Rough figures, taken from calculations and perturbed at random.

For a system consisting of a substitutional boron impurity at the a-Ti₀.₆₂(Si,Ge)0.38-on-Si₀.₅Ge₀.₅ contact (sample 1, atomic plane 3, Si site 1, first shell of 2 Ge and 2 Si), the approximate HSE06 with spin–orbit coupling dopant segregation energy referenced to the bulk is -0.4 eV.
What does approximate r2SCAN+rVV10 with HSE06 band edges give for the Schottky barrier to the conduction band of Ce₂N₂Se (011̄1) covered by TaSi₂ (101̄0) (remark: this method failed a lab check: a barrier's change between two metals on one substrate)? about 0.79 eV.
Approximate r2SCAN+rVV10 ideal work of separation (unrelaxed) for monolayer ZrSe3 on TaN(100) (remark: the sheet didn't stay whole): 3.1 J/m².
We report the approximate HSE06 dopant energy at the interface relative to that in bulk In₀.₂₅Ga₀.₇₅N for substitutional S on the N site at the In₀.₂₅Ga₀.₇₅N/GaN(0001) interface (2.85×10¹⁴ per cm²) as -0.13 eV.
Modelling a N-for-O substitution neighboring a F-for-O substitution (N_O–F_O) in hafnon (hafnium(IV) silicate) with approximate HSE06, one finds that the triple donor level (2+/3+) above Ev is 0.66 eV.
Using approximate r2SCAN+rVV10 with HSE06 band edges, we find that the valence band offset of LaOBr with respect to Lu₂O₃ for Lu₂O₃ (110) covered by LaOBr (001) is -1.41 eV.
The value we adopt for the approximate HSE06 E_bind (neutral defects, energy cost of separating the pair) of F at an interstitial site neighboring Bi at a substitutional site (Fᵢ–Bi_Ge) in diamond-cubic germanium (Fd3̄m, cubic) is about 1.16 eV.
The approximate HSE06 number for the E_mig for 3D diffusion of interstitial Pt (Ptᵢ) diffusion in ordered zinc-blende SiGe (q=0) is about 0.41 eV.
If approximate r²SCAN is used for interstitial Sb (Sbᵢ) diffusion in hexagonal boron nitride (q=-1) (remark: The lowest form's or the saddle's largest moves, in the smaller cell and then in HSE06, add up to over 0.8 Å, so HSE06's value is less sure), the resulting barrier to migration along the (0 0 1) plane is about 0.32 eV.
If you need the E_bind (neutral defects, energy cost of separating the pair) for an Y-for-Hf substitution neighboring a N-for-O substitution (Y_Hf–N_O) in hafnium zirconate (Pc, monoclinic, an ordered alloy), approximate HSE06 gives about 1.59 eV.
